Machine-learning estimates, not calculations

BeS (100) with a NaTlO2 (10-14) overlayer by ML-estimated r2SCAN+rVV10 → ideal work of separation (W_sep) 1.67 J/m2